Approximate values from a learned model for known or invented materials (not first-principles results):

With an ML model of a dielectric-dependent hybrid + spin-orbit coupling, we obtain for β-Al1.25In0.5Ga0.25O3/β-Ga2O3 on β-In0.25Ga1.75O3(010) (remark: this method failed a lab check) a VBO (β-Al$_{1.25}$In$_{0.5}$Ga$_{0.25}$O$_{3}$ relative to β-Ga$_{2}$O$_{3}$) of -0.18 eV.
With an ML model of a dielectric-dependent hybrid + spin-orbit coupling, we obtain for the junction between KTa$_{0.5}$Sb$_{0.5}$O$_{3}$ and K$_{0.5}$Ag$_{0.5}$SbO$_{3}$, (001) orientation, at the in-plane lattice constant of CaTiO$_{3}$ (remark: this method failed a lab check) a VBO (KTa$_{0.5}$Sb$_{0.5}$O$_{3}$ relative to K$_{0.5}$Ag$_{0.5}$SbO$_{3}$) of -1.23 eV.
With an ML model of a dielectric-dependent hybrid + spin-orbit coupling, we obtain for the junction between BiIn$_{0.75}$Lu$_{0.25}$O$_{3}$ and lead metastannate, (001) orientation, at the in-plane lattice constant of PrScO$_{3}$ (remark: this method failed a lab check) a VBO (BiIn$_{0.75}$Lu$_{0.25}$O$_{3}$ relative to PbSnO$_{3}$) of 0.26 eV.
With an ML model of a dielectric-dependent hybrid + spin-orbit coupling, we obtain for KTaO3/Ba0.5Sr0.5ZrO3 on Ba0.5Ca0.5ZrO3(001) (remark: this method failed a lab check) a VBO (KTaO$_{3}$ relative to Ba$_{0.5}$Sr$_{0.5}$ZrO$_{3}$) of 0.46 eV.
Calculations on the junction between strontium stannate and Sr$_{0.5}$Pb$_{0.5}$Zr$_{0.25}$Ti$_{0.75}$O$_{3}$, (001) orientation, at the in-plane lattice constant of KTaO$_{3}$ with an ML model of a dielectric-dependent hybrid + spin-orbit coupling (remark: this method failed a lab check) yield a VBO (SrSnO$_{3}$ relative to Sr$_{0.5}$Pb$_{0.5}$Zr$_{0.25}$Ti$_{0.75}$O$_{3}$) of -1.59 eV.
With an ML model of a dielectric-dependent hybrid + spin-orbit coupling, we obtain for NaTaO3/Ba0.5Sr0.5TiO3 on LaInO3(001) (remark: this method failed a lab check) a VBO (NaTaO$_{3}$ relative to Ba$_{0.5}$Sr$_{0.5}$TiO$_{3}$) of -0.31 eV.
Calculations on the junction between K$_{0.5}$Na$_{0.5}$TaO$_{3}$ and Sr$_{0.5}$Pb$_{0.5}$Zr$_{0.25}$Ti$_{0.75}$O$_{3}$, (001) orientation, at the in-plane lattice constant of PbHf$_{0.5}$Ti$_{0.5}$O$_{3}$ with an ML model of a dielectric-dependent hybrid + spin-orbit coupling (remark: this method failed a lab check) yield a VBO (K$_{0.5}$Na$_{0.5}$TaO$_{3}$ relative to Sr$_{0.5}$Pb$_{0.5}$Zr$_{0.25}$Ti$_{0.75}$O$_{3}$) of -0.90 eV.
With an ML model of a dielectric-dependent hybrid + spin-orbit coupling, we obtain for the junction between SrHf$_{0.75}$Ti$_{0.25}$O$_{3}$ and YSc$_{0.5}$Lu$_{0.5}$O$_{3}$, (001) orientation, at the in-plane lattice constant of SrTiO$_{3}$ (remark: this method failed a lab check) a VBO (SrHf$_{0.75}$Ti$_{0.25}$O$_{3}$ relative to YSc$_{0.5}$Lu$_{0.5}$O$_{3}$) of -0.61 eV.
With an ML model of a dielectric-dependent hybrid + spin-orbit coupling, we obtain for the junction between β-(In$_{0.25}$Ga$_{0.75}$)$_{2}$O$_{3}$ and β-Al$_{1.25}$In$_{0.5}$Ga$_{0.25}$O$_{3}$, (001) orientation, at the in-plane lattice constant of β-Ga$_{2}$O$_{3}$ (remark: this method failed a lab check) a VBO (β-In$_{0.5}$Ga$_{1.5}$O$_{3}$ relative to β-Al$_{1.25}$In$_{0.5}$Ga$_{0.25}$O$_{3}$) of 0.25 eV.
With an ML model of a dielectric-dependent hybrid + spin-orbit coupling, we obtain for the junction between PbHf$_{0.75}$Ti$_{0.25}$O$_{3}$ and Ca$_{0.5}$Pb$_{0.5}$Sn$_{0.5}$Ti$_{0.5}$O$_{3}$, (001) orientation, at the in-plane lattice constant of SrTiO$_{3}$ (remark: this method failed a lab check) a VBO (PbHf$_{0.75}$Ti$_{0.25}$O$_{3}$ relative to Ca$_{0.5}$Pb$_{0.5}$Sn$_{0.5}$Ti$_{0.5}$O$_{3}$) of -0.17 eV.
Calculations on the junction between lead metagermanate and sodium antimonate, (001) orientation, at the in-plane lattice constant of CaTiO$_{3}$ with an ML model of a dielectric-dependent hybrid + spin-orbit coupling (remark: this method failed a lab check) yield a VBO (PbGeO$_{3}$ relative to NaSbO$_{3}$) of 1.94 eV.
With an ML model of a dielectric-dependent hybrid + spin-orbit coupling, we obtain for the junction between Ca$_{0.5}$Pb$_{0.5}$HfO$_{3}$ and lead metastannate, (001) orientation, at the in-plane lattice constant of Ba$_{0.5}$Pb$_{0.5}$Sn$_{0.5}$Ti$_{0.5}$O$_{3}$ (remark: this method failed a lab check) a VBO (Ca$_{0.5}$Pb$_{0.5}$HfO$_{3}$ relative to PbSnO$_{3}$) of 0.52 eV.